Machine-learning estimates, not calculations

{"formula": "LuRh₂(100) covered by VIr₃(100)", "xc": "ML-predicted r2SCAN+rVV10", "work of separation [J/m²]": 5.3}
{"formula": "Ba₂BiSbO₆(0001) covered by Ni(111)", "xc": "ML-predicted r2SCAN+rVV10", "remark": "this method failed a lab check: work of separation", "work of separation [J/m²]": 0.7}
{"formula": "Ir(100) covered by MnIr(110)", "xc": "ML-predicted r2SCAN+rVV10", "work of separation [J/m²]": 5.6}
{"formula": "Nb(111) covered by Pd₂Si(112̄1)", "xc": "ML-predicted r2SCAN+rVV10", "work of separation [J/m²]": 3.8}
{"formula": "BaCu₂O₂(001) covered by TbHg(100)", "xc": "ML-predicted r2SCAN+rVV10", "remark": "this method failed a lab check: work of separation", "work of separation [J/m²]": 3}
{"formula": "P63/mmc Mg(0001) on Fm-3m LiBr(100)", "xc": "ML-predicted r2SCAN+rVV10", "remark": "this method failed a lab check: work of separation", "work of separation [J/m²]": 0.2}
{"formula": "Na(110) coating on ZnGa₂O₄(001)", "xc": "ML-predicted r2SCAN+rVV10", "remark": "this method failed a lab check: a work of adhesion's change between two substrates", "work of separation [J/m²]": 1.3}
{"formula": "c-BN(110) covered by HfW₂(111)", "xc": "ML-predicted r2SCAN+rVV10", "remark": "this method failed a lab check: work of separation", "work of separation [J/m²]": 3.1}
{"formula": "InGaO₃(112̄0) covered by rhombohedral BaTiO₃(112̄0)", "xc": "ML-predicted r2SCAN+rVV10", "work of separation [J/m²]": 1.5}
{"formula": "bcc W(110) covered by PdGe(101)", "xc": "ML-predicted r2SCAN+rVV10", "work of separation [J/m²]": 3.8}
{"formula": "C2/m NbSb2(10-1) on P4/mbm Hf3Si2(110)", "xc": "ML-predicted r2SCAN+rVV10", "work of separation [J/m²]": 3.4}
{"formula": "Bi₂O₂Se(103) covered by NaBr(110)", "xc": "ML-predicted r2SCAN+rVV10", "work of separation [J/m²]": 0.4}
{"formula": "V₃S(101) covered by CoSn₂(110)", "xc": "ML-predicted r2SCAN+rVV10", "work of separation [J/m²]": 2.8}
{"formula": "Ru₇B₃(0001) covered by PtIn₂(111)", "xc": "ML-predicted r2SCAN+rVV10", "work of separation [J/m²]": 2.9}
{"formula": "MnPt(110) covered by PtGe(001)", "xc": "ML-predicted r2SCAN+rVV10", "work of separation [J/m²]": 2.8}
{"formula": "Fd-3m PrPt2(110) on I4/mmm TiAl3(001)", "xc": "ML-predicted r2SCAN+rVV10", "work of separation [J/m²]": 3.7}